Machine-learning estimates, not calculations

Task: estimate the ML-predicted HSE06 result for a Fe-on-Al substitution neighboring the O self-interstitial (Fe$_\text{Al}$–O$_\text{i}$) in alpha-aluminum(III) oxide.
Answer: binding energy (positive if they attract) (Fe_Al(-1) + O_i(-2) → Fe_Al–O_i(-3)) -0.06 eV

Q: What does surrogate HSE06 give for C on O's site next to interstitial Fe in monoclinic HfO2 [P21/c]?
A: The binding energy (positive if they attract) (Fermi level at the host's own trapped hole's level) is -4.3 eV.

Task: estimate the ML-predicted r2SCAN result for Pt$_\text{i}$ migration in tetragonal zirconium(IV) oxide [P4$_{2}$/nmc] (q=+4).
Answer: migration barrier 2.64 eV

Task: estimate the ML-estimated HSE06 result for Al on Si's site next to vanadium (V, which isn't a vacancy) on C's site in 4H-SiC [P63mc].
Answer: binding energy (positive if they attract) (Al_Si(-1) + vanadium_C(0) → Al_Si–vanadium_C(-1)) 0.16 eV

Q: What does ML-predicted HSE06 give for an Ag-on-Zn substitution neighboring an O vacancy (Ag$_\text{Zn}$–V$_\text{O}$) in zincite (zinc monoxide)?
A: The binding energy (positive if they attract) (Ag_Zn(-1) + v_O(+2) → Ag_Zn–v_O(+1)) is 1.71 eV.

Task: estimate the ML-predicted HSE06 result for a Li-on-Si substitution neighboring a Sn-on-Si substitution (Li$_\text{Si}$–Sn$_\text{Si}$) in alpha-quartz silicon(IV) oxide (remark: shallow levels aren't counted).
Answer: transition level above valence band (-2/-3) 4.32 eV

Task: estimate the ML-HSE06 result for a Mg-on-Zr substitution neighboring a Ta-on-Hf substitution (Mg$_\text{Zr}$–Ta$_\text{Hf}$) in ordered Hf$_{0.5}$Zr$_{0.5}$O$_{2}$ [Pc] (long-range-ordered alloy).
Answer: binding energy (positive if they attract) (Mg_Zr(-2) + Ta_Hf(-1) → Mg_Zr–Ta_Hf(-3)) -0.16 eV

Q: What does estimated HSE06 give for Ga on C's site next to interstitial K in C [Fd-3m]?
A: The binding energy (positive if they attract) (Ga_C(-1) + K_i(+1) → Ga_C–K_i(0)) is 1.26 eV.

Task: estimate the ML-HSE06 result for Fe$_\text{i}$ migration in β-trisilicon tetranitride [P6$_{3}$/m] (q=+3).
Answer: migration barrier 0.38 eV

Task: estimate the ML-estimated HSE06 result for the Ga self-interstitial neighboring an interstitial H atom (Ga$_\text{i}$–H$_\text{i}$) in wurtzite gallium mononitride [P6$_{3}$mc].
Answer: binding energy (positive if they attract) (between neutral defects) 2.5 eV

Q: What does estimated HSE06 give for Sc on Al's site next to interstitial Co in wurtzite AlN [P63mc] (remark: shallow levels aren't counted)?
A: The transition level above valence band (0/-1) is 5.1 eV.

Task: estimate the surrogate HSE06 result for a Si-on-Ga substitution neighboring an interstitial F atom (Si$_\text{Ga}$–F$_\text{i}$) in monoclinic gallium sesquioxide.
Answer: binding energy (positive if they attract) (Fermi level at the host's own trapped hole's level) -0.37 eV

Task: estimate the ML-HSE06 result for a substitutional B dopant neighboring a substitutional Ga dopant (B$_\text{Si}$–Ga$_\text{Si}$) in diamond cubic elemental silicon (remark: shallow levels aren't counted).
Answer: transition level above valence band (-1/-2) 0.44 eV